Surrogate-model predictions

[ML-estimated HSE06] ferroelectric orthorhombic hafnium dioxide, beryllium substitutional on hafnium next to a hafnium vacancy: binding energy (positive if they attract) (Be_Hf(-2) + v_Hf(-2) → Be_Hf–v_Hf(-4)) = 0.39 eV
[ML-estimated HSE06] 4H-silicon carbide, aluminum substitutional on silicon next to an indium substitutional on silicon (remark: shallow levels aren't counted): transition level above valence band (0/-1) = 0.35 eV
[ML-estimated HSE06] wurtzite gallium(III) nitride (P63mc), fluorine in an interstitial position next to a gallium self-interstitial: binding energy (positive if they attract) (F_i(-1) + Ga_i(+3) → F_i–Ga_i(+2)) = 2.25 eV